Approximate values from a learned model for real and hypothetical materials.

[ML-r2SCAN with HSE06 band edges] strontium magnesium oxide Sr3MgO4 (space group Cmmm), H(i), under the most favorable growth conditions for the defect (remark: further charges may be stable): energy of defect formation with the Fermi level at the gap centre = 0.7 eV